{"formula": "platinum", "case": "Sn as a dilute alloying solute", "xc": "ML-DFT (r2SCAN)", "heat of solution from its element [eV]": -1.45}
{"formula": "SrNiSb", "sg": "P63/mmc", "xc": "ML-DFT (r2SCAN)", "plasma frequency [eV]": 4.07}
{"formula": "C2H8Co2O8As2", "sg": "Pbcm", "xc": "ML-r2SCAN+rVV10", "mean electron mass [electron masses]": 6.2}
{"formula": "copper cadmium germanium selenide", "sg": "I-4", "xc": "ML-DFT (r2SCAN)", "hole mass [m_e]": 0.69}
{"formula": "CaY20Co3S15(0 1 0)", "sg": "Cmcm", "xc": "ML-DFT (r2SCAN)", "surface energy [J/m²]": 0.69}
{"formula": "Cs4Ca3F10", "sg": "Cmce", "xc": "ML-hybrid DFT (HSE06)", "electronic permittivity": 2.16}
{"formula": "C6H3ClF3NO", "sg": "P21/c", "xc": "ML-r2SCAN+rVV10", "energy of formation [eV per atom]": -0.59}
{"formula": "RuO2(110)/single-layer HfSe2", "xc": "ML-r2SCAN+rVV10 with HSE06 band edges", "remark": "this method failed a lab check", "electron barrier [eV]": 0.70}